# Surrogate-model predictions for possibly hypothetical materials

- amorphous Sb22Ge22Te56: ML-r2SCAN+rVV10 (remark: a learned potential made the glass) mass density ρ$_m$ 5.72 g/cm³